# A fitted model's guesses for possibly hypothetical materials

compound; symmetry; theory; density [g/cm³]
Al₃Pt₃CO; Cmcm; ML-r²SCAN; 11